Machine-learning estimates, not calculations

Within surrogate HSE06, P on Si's site next to interstitial H in silicon (remark: shallow levels aren't counted) is found to have a thermodynamic +2/0 level above the valence band of 0.08 eV.

Within estimated HSE06, a Be atom occupying an Al site paired with C substituting for O in α-Al2O3 (remark: shallow levels aren't counted) is found to have a thermodynamic +3/+2 level above the valence band of 2.6 eV.

Zn occupying one Al site next to the C_N substitutional defect in wurtzite AlN was studied in estimated HSE06 (remark: shallow levels aren't counted), where its position of the 0/-1 level above the VBM equals 1.46 eV.

A complex of substitutional Hf on the Zr sublattice and an I atom occupying an O site in monoclinic ZrO2 was studied in ML-estimated HSE06 (remark: shallow levels aren't counted), where its ε(+3/+1) referenced to the valence band edge equals 0.76 eV.